Estimates, from a fitted model

Columns: ML-estimated Debye characteristic temperature [K]; ML-estimated heat conductivity [W/(m K)]; ML-estimated formation enthalpy [eV atom⁻¹]
Cs3Se4Sn2, 126, 0.56, -1.0
In0.62Ga0.38P, 340, 14, -0.41
Sr0.4Ca0.6O, 527, 9, -3.2
RhSSc, 381, 4.6, -1.4
Pm3Nd3Pt, 160, 2.2, -0.43
PrZn2, 225, 11, -0.39
YAl6Ge6 (Cmcm, no. 63), 350, 18, -0.23
PrFeGe3, 302, 11, -0.52